However they are worded, all statements below give machine-learned estimates of the named method's results, not calculations or measurements. Some random noise has been added.

The entry for interstitial hydrogen trapped by a cluster of two Zn substituted next to a vacancy in elemental silicon (Si) (remark: all defects neutral) records the surrogate DFT-HSE06 binding energy of the added interstitial as about 2.3 eV.
The surrogate DFT-HSE06 value of the complex binding energy (neutral defects, > 0 is attractive) for N at a substitutional site neighboring the Nb interstitial in diamond cubic silicon is 2.0 eV.
If surrogate DFT-HSE06 is used for the complex formed by a Nb interstitial and a W interstitial in germanium (Ge), the resulting binding energy for neutral pair from neutral constituents (isolated defects minus complex) is 1.8 eV.
For Ba on Si's site next to interstitial O in diamond cubic Si (Fd-3m), we find the surrogate DFT-HSE06 Eb (positive if bound) for neutral pair from neutral constituents to be 1.6 eV.
